Estimated by a model fitted to DFT

- monoclinic HfO2, B_Hf substitutional defect as a nearest neighbour of Mg occupying one Hf site: ML-predicted HSE06 (remark: shallow levels aren't counted) E_C − ε(-3/-4) 0.05 eV